ML-r2SCAN+rVV10 gives Sr2La2O5 (space group Cmce) a hole mass of 2.24 m_e.
ML-r2SCAN+U predicts that Ba12U9Ni4Bi2O42 (space group C2/m) has a hole mass of 19.0 m_e.